# Estimates from a network trained on simulations for real and hypothetical materials (not calculations)

[ML-r2SCAN+rVV10] amorphous Ca44Zr38Hf18 oxide (remark: a learned potential made the glass): per-atom formation energy = -3.53 eV atom⁻¹
[ML-r2SCAN+rVV10] amorphous 49GeO2-38ZrO2-13HfO2 (mol%) (remark: a learned potential made the glass): per-atom formation energy = -2.70 eV atom⁻¹
[ML-r2SCAN+rVV10] amorphous 75ZrO2–13.8Al2O3–6.9Ta2O5–4.4Lu2O3 (mol%) (remark: a learned potential made the glass): per-atom formation energy = -3.52 eV atom⁻¹
[ML-r2SCAN+rVV10] amorphous As75N25 at 2.617 g/cm³ (remark: a learned potential made the glass): per-atom formation energy = 0.22 eV atom⁻¹
[ML-r2SCAN+rVV10] amorphous 42.3Bi2O3–46.2TeO2–11.5Nb2O5 (mol%) (remark: a learned potential made the glass): per-atom formation energy = -1.58 eV atom⁻¹
[ML-r2SCAN+rVV10] amorphous 33.6Al2O3–46.2GeO2–14MgO–6.3Ga2O3 (mol%) (remark: a learned potential made the glass): per-atom formation energy = -2.53 eV atom⁻¹
[ML-r2SCAN+rVV10] amorphous B70N25H5 (mass density 2.975 g cm⁻³) (remark: a learned potential made the glass): per-atom formation energy = -0.25 eV atom⁻¹
[ML-r2SCAN+rVV10] amorphous 63SnO2-37TeO2 (mol%) (remark: a learned potential made the glass): per-atom formation energy = -1.53 eV atom⁻¹
[ML-r2SCAN+rVV10] amorphous C44N37Si19 (mass density 2.755 g cm⁻³) (remark: a learned potential made the glass): per-atom formation energy = -0.27 eV atom⁻¹
[ML-r2SCAN+rVV10] amorphous Si38Hf38Zr16Y8 oxide (remark: a learned potential made the glass): per-atom formation energy = -3.42 eV atom⁻¹
[ML-r2SCAN+rVV10] amorphous Hf0.88Al0.12O0.48N0.974 (remark: a learned potential made the glass): per-atom formation energy = -2.32 eV atom⁻¹
[ML-r2SCAN+rVV10] amorphous Nb46Si27La18B9 oxynitride with 5% N (remark: a learned potential made the glass): per-atom formation energy = -2.94 eV atom⁻¹
[ML-r2SCAN+rVV10] amorphous Hf36Al32Ta20Si12 oxide (remark: a learned potential made the glass): per-atom formation energy = -3.32 eV atom⁻¹
[ML-r2SCAN+rVV10] amorphous Si0.89Mg0.11O1.752N0.092 (remark: a learned potential made the glass): per-atom formation energy = -2.84 eV atom⁻¹
[ML-r2SCAN+rVV10] amorphous 64.9In2O3–24.6SnO2–10.5P2O5 (mol%) (remark: a learned potential made the glass): per-atom formation energy = -1.91 eV atom⁻¹
[ML-r2SCAN+rVV10] amorphous 67Y2O3–16.5Ta2O5–16.5TiO2 (mol%) (remark: a learned potential made the glass): per-atom formation energy = -3.69 eV atom⁻¹
[ML-r2SCAN+rVV10] amorphous 43.2Bi2O3–36.9Nb2O5–19.8TiO2 (mol%) (remark: a learned potential made the glass): per-atom formation energy = -2.32 eV atom⁻¹
[ML-r2SCAN+rVV10] amorphous Ga6Te94 (remark: a learned potential made the glass): per-atom formation energy = 0.07 eV atom⁻¹
[ML-r2SCAN+rVV10] amorphous 54HfO2-24SiO2-22ZrO2 (mol%) (remark: a learned potential made the glass): per-atom formation energy = -3.51 eV atom⁻¹
[ML-r2SCAN+rVV10] amorphous 25.9Al2O3–51.9SnO2–14.8In2O3–7.4Sc2O3 (mol%) (remark: a learned potential made the glass): per-atom formation energy = -2.42 eV atom⁻¹
[ML-r2SCAN+rVV10] amorphous 33.3Sc2O3–58.2HfO2–8.5Al2O3 (mol%) (remark: a learned potential made the glass): per-atom formation energy = -3.70 eV atom⁻¹
[ML-r2SCAN+rVV10] amorphous Si96Bi4 oxynitride with 48% N (remark: a learned potential made the glass): per-atom formation energy = -1.91 eV atom⁻¹
[ML-r2SCAN+rVV10] amorphous Sb48Si12Te40 (remark: a learned potential made the glass): per-atom formation energy = 0.07 eV atom⁻¹
[ML-r2SCAN+rVV10] amorphous Al15Te75Se10 (remark: a learned potential made the glass): per-atom formation energy = -0.12 eV atom⁻¹